Machine-learning estimates for possibly hypothetical materials.

When the (130) surface of Sc3P2Ba (Immm) is calculated with ML-r2SCAN, the surface energy is 0.72 J m⁻².